Estimates from a network trained on simulations (not simulated directly).

the TiRe/Si(111) metal-semiconductor junction, with Ti segregation was studied in ML-r²SCAN with HSE06 band edges (remark: this method failed a lab check), where its electron barrier equals 0.35 eV.
Within ML-r2SCAN, an isolated Rh impurity in hexagonal Mn (manganese) [P6_3/mmc] is found to have a heat of solution from its element of -0.94 eV.
Within ML-r²SCAN+rVV10 with HSE06 band edges, WSe2(0001) (P6_3/mmc) covered by BaCu2S2(100) (Pnma) is found to have a valence offset (film less substrate) of 0.45 eV.
Fd-3m HfW2(100) on Fdd2 Ag2O3(010) was studied in ML-r²SCAN+rVV10 with HSE06 band edges (remark: this method failed a lab check), where its electron barrier equals 0.30 eV.